{"formula": "Ba2Sc2Se5", "sg": "Cmcm", "xc": "ML-r2SCAN+rVV10", "B_0 [GPa]": 51.1}
{"formula": "tetragonal LaPtGaN", "sg": "No. 129", "xc": "ML-PBEsol", "shear modulus of elasticity [GPa]": 53}
{"formula": "(101)-oriented monoclinic calcium strontium orthosilicate surface", "sg": "No. 14", "case": "from the bulk band edges", "xc": "ML-HSE06", "valence band maximum below the vacuum level [eV]": 6.33}
{"formula": "orthorhombic Al6Fe3Ni3Rh4Au8", "sg": "No. 46", "xc": "ML-r2SCAN", "ΔE_f [eV/atom]": -0.39}
{"formula": "(100)-oriented monoclinic Au3GaP7 surface", "sg": "No. 11", "xc": "ML-r2SCAN", "surface energy per unit area [J m⁻²]": 0.65}
{"formula": "alumina with a MoZn metal gate", "xc": "ML-r2SCAN", "remark": "a learned potential made the glass", "work per unit area to separate the interface without relaxation [J m⁻²]": 0.98}
{"formula": "cubic iron trialuminide", "sg": "No. 204", "case": "paired Fe-on-Al and Al-on-Fe antisites, charge: 0", "xc": "ML-r2SCAN", "energy required to interchange two atoms on nearby lattice sites [eV]": 2.23}
{"formula": "monolayer antimonene on AuAl2(111)", "xc": "ML-r2SCAN+rVV10", "energy per unit area to separate the interface into unrelaxed slabs [J m⁻²]": 0.87}
{"formula": "amorphous Si29.6Mg10.4O40.8N19.2", "xc": "an ML model of a learned potential", "density ρ [g/cm3]": 2.67}
{"formula": "(001)-oriented defect chalcopyrite manganese gallium selenide surface", "xc": "ML-r2SCAN", "surface energy per unit area [J m⁻²]": 0.62}
{"formula": "amorphous SiO2/HfO2 stack with an oxide layer whose cations are 75% gallium and 25% silver", "xc": "ML-r2SCAN", "remark": "a learned potential made the glass; this method failed a lab check; the HfO2 is largely crystalline", "ΔVt [V]": -0.334}
{"formula": "MgRh on top of O-terminated diamond(110)", "xc": "ML-r2SCAN with HSE06 band edges", "remark": "this method failed a lab check", "barrier height Φ_Bn [eV]": 3.76}
{"formula": "Ni2CoTe2", "sg": "Ibam", "xc": "ML-HSE06", "estimated E_gap [eV]": 0.00}
{"formula": "orthorhombic Mg2AlZn2FeAu6", "sg": "No. 72", "xc": "ML-r2SCAN", "B_0 [GPa]": 114}
{"formula": "monoclinic Yb2Ga9Ge2O19", "sg": "No. 8", "xc": "ML-r2SCAN", "estimated E_gap [eV]": 0.00}
{"formula": "rhombohedral lanthanum aluminate (0001) on Zr3GeO8(001)", "xc": "ML-r2SCAN+rVV10 with HSE06 band edges", "VBO (LaAlO3 − Zr3GeO8) [eV]": 0.15}
{"formula": "P63/mmc Zr(0001) on P63/mmc InSe(0001)", "xc": "ML-r2SCAN+rVV10", "remark": "this method failed a lab check", "work of separation [J m⁻²]": 2.14}
{"formula": "tetragonal lanthanum niobate", "sg": "No. 141", "case": "point defect Au(i)", "xc": "an ML model of the study of a defect (r2SCAN, against HSE06's band edges, with one trapped carrier's self-interaction removed)", "remark": "further charges may be stable", "defect formation energy at mid-gap under the most favorable growth conditions [eV]": 2.55}
{"formula": "(041)-oriented orthorhombic Mn12ZnNiGeC3 surface", "sg": "No. 65", "xc": "ML-r2SCAN", "surface energy per unit area [J m⁻²]": 1.73}
{"formula": "LaF6Si3As", "sg": "P-6m2", "xc": "ML-r2SCAN, quasi-harmonic to first order", "r²SCAN orientation-averaged coefficient of linear thermal expansion at 300 K [10⁻⁶/K]": 15.9}
{"formula": "(130)-oriented orthorhombic Th4Pd2In5 surface", "sg": "No. 55", "xc": "ML-r2SCAN", "electron work function [eV]": 3.67}
{"formula": "rhombohedral MgSnS3", "sg": "No. 148", "case": "point defect H(i), at the allowed chemical potentials that minimize its formation energy", "xc": "ML-r2SCAN with HSE06 band edges", "remark": "further charges may be stable", "formation energy (E_F = E_g/2) [eV]": 0.74}
{"formula": "tetragonal BeAl2SiO6", "sg": "No. 137", "xc": "ML-r2SCANh", "static relative permittivity": 8.5}
{"formula": "amorphous bismuth-selenium-sulfur (14 at.% Bi, 15 at.% Se and 71 at.% S)", "xc": "ML-r2SCAN+rVV10", "remark": "a learned potential made the glass", "ΔE_f [eV/atom]": 0.04}
{"formula": "triclinic Ba8La2GaNi2AgSe11", "sg": "No. 2", "xc": "ML-r2SCAN+rVV10", "hole effective mass m_p* [m_e]": 3.4}
{"formula": "amorphous hafnium-carbon-nitrogen (50 at.% Hf, 36 at.% C and 14 at.% N, mass density 2.343 g cm⁻³)", "xc": "ML-r2SCAN", "remark": "a learned potential made the glass", "total dielectric constant (electronic + ionic)": 16.3}
{"formula": "cubic K3HoSe3", "sg": "No. 198", "xc": "ML-r2SCAN+rVV10", "electron effective mass m* [m_e]": 0.98}
{"formula": "(20-1)-oriented monoclinic Ba3V2Zn3P2O16 surface", "sg": "No. 15", "xc": "ML-r2SCAN", "surface energy per unit area [J m⁻²]": 0.68}
{"formula": "osmium(0001)/ML bismuth oxybromide", "xc": "ML-r2SCAN+rVV10", "energy per unit area to separate the interface into unrelaxed slabs [J m⁻²]": 0.50}
{"formula": "rhombohedral Ba6SnV4O18", "sg": "No. 166", "case": "vanadium-on-tin antisite", "xc": "ML-r2SCAN with HSE06 band edges", "remark": "further charges may be stable", "charge-state transition level (+1/0) referenced to the VBM [eV]": 2.68}
{"formula": "BaHf0.75Ti0.25O3/lanthanum scandate interface (substrate: LaScO3(001))", "xc": "an ML model of a dielectric-dependent hybrid+SOC", "remark": "this method failed a lab check", "VBO (BaHf0.75Ti0.25O3 − LaScO3) [eV]": -0.14}
{"formula": "amorphous Co62Si27La11 oxide", "xc": "ML-r2SCAN+rVV10", "remark": "a learned potential made the glass", "density ρ [g/cm3]": 4.60}